Surrogate-model predictions

| Compound | System | Theory | Binding energy (positive if they attract) (Ga_Si(-1) + vanadium_Si(-1) → Ga_Si–vanadium_Si(-2)) [eV] |
|---|---|---|---|
| 4H-SiC | Ga dopant on a Si site adjacent to a vanadium dopant on a Si site | surrogate DFT-HSE06 | -0.48 |